README: all listed values are machine-learned estimates of what the stated method would give and should not be cited as calculations or measurements. Some random noise has been added.

The ML-estimated HSE06 functional places the binding energy for a complex of the Te_C substitutional defect and a single Sr atom replacing Si at nearest-neighbour separation in SiC (P63mc) (remark: all defects neutral) at about 2.66 eV.
For the Au(111)/B-ended aluminium diboride-type TiB2(0001) boundary decorated with O impurities at 1.4e15 cm⁻² (remark: this method has passed no lab check, and failed one on pairs that react), the work of adhesion (energy per area to part the interface into relaxed surfaces, leaving the impurity where the energy is lower) expected from ML-estimated r2SCAN+rVV10 is 0.34 J/m².
The pairwise binding energy that ML-estimated HSE06 assigns to a single Ru interstitial directly beside one Na atom in place of a host Ge atom in SiGe (remark: all defects neutral) is about 3.0 eV.
With ML-estimated HSE06, the neutral-state binding energy for the nearest-neighbour pair of Zr at a site normally held by Si and interstitial N in Si (Fd-3m) is 1.8 eV.
For the Cr_i defect bound to the vacancy-dopant cluster Se2V in Si (Fd-3m) (remark: all defects neutral), the interstitial trapping energy expected from ML-estimated HSE06 is 1.7 eV.
Evaluating the binding energy (separated minus paired, all defects neutral) for Se at a site normally held by Si adjacent to a single Cd atom replacing Si in SiGe (F-43m) with ML-estimated HSE06 gives 1.58 eV.
At the ML-estimated r2SCAN level, the minimum segregation energy (interface minus semiconductor interior, at the most favourable site) for Sc at an interstitial site at the buried interface of ZrSi-covered Ge(110) (remark: an idealized interface) is -2.9 eV.
Q: What is the ML-estimated HSE06 binding energy (neutral pair relative to its separate neutral parts, positive if bound) for the nearest-neighbour configuration of substitutional B on the Be site and an extra Cr atom between lattice sites in wurtzite BeO? A: 0.9 eV.
Turning to Pd at an interstitial site in the first coordination shell of N substituting for Se in bulk 2H-WSe2, the ML-estimated HSE06 pair binding energy (energy of the isolated neutral defects minus that of the neutral pair) amounts to about 2.0 eV.
Note on Si containing F occupying one Si site and S at a site normally held by Si as nearest neighbours: binding energy (drop in energy from two distant neutral defects to one neutral pair) with ML-estimated HSE06 is about 2.7 eV.
Using ML-estimated r2SCAN, we find that the relaxed film-substrate work of separation for an interface holding 0.62 ML of N between Sn(100) and YF3(001) (β-YF3 structure) (remark: not checked against measurements) is 0.6 J/m2.
Entry for the SBi2V complex in Si (Fd-3m): ML-estimated HSE06 total binding energy (fully separated minus clustered, neutral charge states throughout) = 6.6 eV.
The ML-estimated HSE06 pairing energy (isolated neutral defects minus neutral pair, positive if bound) for a single Al interstitial in the first coordination shell of N at a site normally held by As in zinc-blende AlAs is 1.00 eV.
Property: impurity-modified work of separation; system: Al3Sc(111) on anti-CdI2-type Ta2C(01-11) with 8.6e14 atoms/cm² of C trapped beneath the film (remark: this method has passed no lab check, and failed one on pairs that react); ML-estimated r2SCAN+rVV10 value: 3.02 J/m2.
Note on one H atom in an interstitial position at the interface of Pt2Ge on Si(111) (remark: an idealized interface): bulk-to-interface transfer energy (dopant energy at the best interface site minus that in the semiconductor) with ML-estimated r2SCAN is about -0.81 eV.
At the ML-estimated r2SCAN level, the segregation energy (negative when the best interface site is more stable than a site inside the semiconductor) for one Ru atom in an interstitial position sitting between the LaGa2 film and the Ge(001) surface (remark: an idealized interface) is -2.72 eV.
For a complex of Ti on the La sublattice and a single O vacancy at nearest-neighbour separation in hexagonal La2O3, the ML-estimated HSE06 neutral-pair binding energy is 0.17 eV.
